Estimates, from a fitted model

# ML-estimated band gap [electron volts]; ML-estimated formation enthalpy [eV/atom]; ML-estimated thermal conductivity [W/(m K)]
PdGe0.98Sn0.02S3: 2.08 -0.45 7.7
Sn3Cs2I8: 2.10 -0.90 0.317
Nd2S36Te9Zr3: 1.66 -0.55 0.80
GaAgSe1.9S0.1: 1.82 -0.52 0.72
Ba2P0.82Bi1.18S5: 1.94 -1.32 0.60
Cr4Ca2SiO10: 2.85 -2.79 3.17
Pb0.32Cu0.08Ca0.3Sr0.3MoO4: 2.64 -2.26 1.66
Ag0.6Na2.4YCl6: 4.86 -2.14 0.71
Na1.92Li0.08Al2Ge3H4O12: 5.47 -2.12 2.62
Na2GeSe3: 2.39 -0.88 0.98
In0.51Al0.49P: 2.30 -0.52 18.6
BaNa2HfO4: 4.75 -2.90 1.90
Cu3NbS3.26Se0.74 (P-43m): 2.44 -0.69 3.04
InHg4As1.11Br4.89: 2.24 -0.57 0.344
Ni0.04Co0.96Cr2O4: 2.79 -2.12 8.3
K2NaI3 (Pnma): 5.51 -1.62 0.94